Machine-learning estimates, not calculations

{"formula": "zirconium triselenide (001) grown on silicon(100)", "xc": "estimated r2SCAN+rVV10", "interface separation energy [J/m^2]": 0.85}
{"formula": "Pmmn Ag3Sn(100) on P63/mmc Mg(10-10)", "xc": "estimated r2SCAN+rVV10", "interface separation energy [J/m^2]": 1.76}
{"formula": "NbPd3(101) grown on SrGeTeO6(11-22)", "xc": "estimated r2SCAN+rVV10", "remark": "this method failed a lab check: work of separation", "interface separation energy [J/m^2]": 4.2}
{"formula": "Fm-3m CeO2(110) on P-43m Cu3NbSe4(110)", "xc": "estimated r2SCAN+rVV10", "interface separation energy [J/m^2]": 0.9}
{"formula": "red lead (110) grown on thorium(IV) nitride (0001)", "xc": "estimated r2SCAN+rVV10", "interface separation energy [J/m^2]": 1.07}
{"formula": "Mo3Ge(110) grown on trigonal silica(01-11)", "xc": "estimated r2SCAN+rVV10", "remark": "this method failed a lab check: work of separation", "interface separation energy [J/m^2]": 2.59}
{"formula": "Ta2Ni(101) grown on thallium(0001)", "xc": "estimated r2SCAN+rVV10", "interface separation energy [J/m^2]": 2.32}
{"formula": "Fd-3m TiW(100) [bcc (100)] on Fm-3m ZrC(100)", "xc": "estimated r2SCAN+rVV10", "interface separation energy [J/m^2]": 3.2}
{"formula": "Bi12GeO20(110) grown on calcium sulfide (100)", "xc": "estimated r2SCAN+rVV10", "interface separation energy [J/m^2]": 0.55}
{"formula": "SrBiO3(011) grown on AlGaN2(010) [wurtzite (10-10)]", "xc": "estimated r2SCAN+rVV10", "interface separation energy [J/m^2]": 1.67}
{"formula": "yttrium dihydride (110) grown on cesium fluoride (110)", "xc": "estimated r2SCAN+rVV10", "remark": "this method failed a lab check: work of separation", "interface separation energy [J/m^2]": 1}
{"formula": "PdCoO2(0001) grown on LaRh(001)", "xc": "estimated r2SCAN+rVV10", "interface separation energy [J/m^2]": 4.14}
{"formula": "Pd2Ge(11-21) grown on TbNiSb(110)", "xc": "estimated r2SCAN+rVV10", "remark": "this method failed a lab check: work of separation", "interface separation energy [J/m^2]": 2.15}
{"formula": "tantalum hemicarbide (0001) grown on SrPd2(110)", "xc": "estimated r2SCAN+rVV10", "interface separation energy [J/m^2]": 3.57}
{"formula": "I4/mmm In(001) on Pmc21 AlInN2(010) [wurtzite (10-10)]", "xc": "estimated r2SCAN+rVV10", "remark": "this method failed a lab check: work of separation", "interface separation energy [J/m^2]": 1.62}
{"formula": "platinum(111) grown on niobium-tin(110)", "xc": "estimated r2SCAN+rVV10", "interface separation energy [J/m^2]": 6.09}
{"formula": "calcium hydride bromide (001) grown on rubidium azide (112)", "xc": "estimated r2SCAN+rVV10", "interface separation energy [J/m^2]": 0.18}
{"formula": "zinc gallium telluride (100) grown on lanthanum oxybromide (001)", "xc": "estimated r2SCAN+rVV10", "interface separation energy [J/m^2]": 0.18}
{"formula": "P-62m TaN(10-10) on P63/mcm Hf5Si3(0001)", "xc": "estimated r2SCAN+rVV10", "interface separation energy [J/m^2]": 4.35}
{"formula": "t-HfO2(101) grown on yttrium orthovanadate (100)", "xc": "estimated r2SCAN+rVV10", "interface separation energy [J/m^2]": 1.4}
{"formula": "Im-3m V(100) on Fd-3m ZnGa2O4(100)", "xc": "estimated r2SCAN+rVV10", "remark": "this method failed a lab check: work of separation", "interface separation energy [J/m^2]": 3.75}
{"formula": "iron palladium (101) grown on Ca3PN(110)", "xc": "estimated r2SCAN+rVV10", "remark": "this method failed a lab check: work of separation", "interface separation energy [J/m^2]": 1.34}
{"formula": "Cu3Au(111) grown on Cu3Al(100)", "xc": "estimated r2SCAN+rVV10", "interface separation energy [J/m^2]": 3.31}
{"formula": "cesium oxide (10-14) grown on cesium fluoride (100)", "xc": "estimated r2SCAN+rVV10", "interface separation energy [J/m^2]": 0.43}
{"formula": "LaZn5(10-10) grown on SrHg(100)", "xc": "estimated r2SCAN+rVV10", "interface separation energy [J/m^2]": 1.93}
{"formula": "lutetium monosulfide (100) grown on neodymium monosulfide (100)", "xc": "estimated r2SCAN+rVV10", "interface separation energy [J/m^2]": 0.8}
{"formula": "P42/mnm TaO2(100) on Fm-3m PbS(100)", "xc": "estimated r2SCAN+rVV10", "remark": "this method failed a lab check: work of separation", "interface separation energy [J/m^2]": 0.48}
{"formula": "zinc(0001) grown on potassium bromide (100)", "xc": "estimated r2SCAN+rVV10", "remark": "this method failed a lab check: work of separation", "interface separation energy [J/m^2]": 0.31}
{"formula": "SrZn2P2(10-11) grown on CaMg2Bi2(0001)", "xc": "estimated r2SCAN+rVV10", "interface separation energy [J/m^2]": 0.82}
{"formula": "Fm-3m Ag(110) on Cmcm NaAlF4(010)", "xc": "estimated r2SCAN+rVV10", "remark": "this method failed a lab check: work of separation", "interface separation energy [J/m^2]": 0.33}
{"formula": "diniobium carbide (100) grown on gallium(001)", "xc": "estimated r2SCAN+rVV10", "interface separation energy [J/m^2]": 3.41}
{"formula": "scandium arsenide (100) grown on Co2FeSi(110)", "xc": "estimated r2SCAN+rVV10", "interface separation energy [J/m^2]": 2.23}